amorphous Hf0.5Al0.24La0.17Sr0.09OxNy (N/(N+O) = 0.56) by ML-r²SCAN+rVV10 (remark: a learned potential made the glass) -> formation energy -2.42 eV/atom
amorphous Al0.72B0.28OxNy (N/(N+O) = 0.1) by ML-r²SCAN+rVV10 (remark: a learned potential made the glass) -> formation energy -2.82 eV/atom